| compound | space group | method | result |
|---|---|---|---|
| TaVPd4 | C2/m | ML-r²SCAN | resistivity–mean free path product along the worst axis 27 ×10⁻¹⁶ Ω m² |
| triclinic Li2Mn3Si2O8 | P1, No. 1 | ML-r2SCAN+U | energy of the lowest non-ferromagnetic order relative to the ferromagnetic state -39 meV per magnetic atom |
| TiPd3In | C2/c | ML-r²SCAN | Poisson's ratio 0.36 |
| rhombohedral LaIn3Ge3 (lanthanum indium germanide) | R-3, No. 148 | ML-r²SCAN | resistivity–mean free path product along the worst axis 263 ×10⁻¹⁶ Ω m² |
| Ba4Ga6SnSe13S | P-1 | ML-r2SCAN+rVV10 | net spin moment 0.00 μB per atom |
| monoclinic Sc-Hg-Mg compound Sc4HgMg | C2/m, No. 12 | ML-r²SCAN | theoretical density 4.8 g/cc |
| Cs3KSn4As4 | P63mc | ML-r²SCAN | cohesive energy 2.8 eV/atom |
| monoclinic Rh-Pd-Pt compound Rh2Pd2Pt3 | C2/m, No. 12 | ML-r²SCAN | ΘD 322 K |
| BaSrSF2 | R-3 | ML-r²SCAN | hole effective mass along the c axis 10 m₀ |
| orthorhombic Hf-Zn-Au compound Hf4Zn3Au | Pmmm, No. 47 | ML-r²SCAN | imaginary relative permittivity (2nk) at 633 nm 20 |
| cubic Sc-Ni-Cu-Rh compound ScNiCuRh | F-43m, No. 216 | ML-r²SCAN | ΘD 346 K |
| monoclinic Sr8ZnCd7S12 (strontium zinc cadmium sulfide) | C2/m, No. 12 | ML-r2SCAN+rVV10 | estimated direct band gap with SOC 1.4 eV |
| orthorhombic Pt-Bi compound Pt3Bi2 | Ibam, No. 72 | ML-r²SCAN | DOS at the Fermi level 0.42 per eV per atom |
| Ba7Hf(BO3)6 | R-3 | ML-r²SCAN | average longitudinal optical (LO) phonon energy 47 meV |
| tetragonal Ca-Y-Ni-Ru compound Ca2Y2Ni5Ru5 | P4/mmm, No. 123 | ML-r²SCAN | interband contribution to ε2 at 1.5 eV 35 |
| tetragonal Ta-Ti-Sn compound TaTi2Sn | P4/mmm, No. 123 | ML-r²SCAN | product of electrical resistivity ρ and carrier mean free path λ 16 ×10⁻¹⁶ Ω m² |